{"formula": "orthorhombic Al3B(010) surface", "sg": "Cmcm", "xc": "ML-r2SCAN", "surface energy γ [J m-2]": 1.04}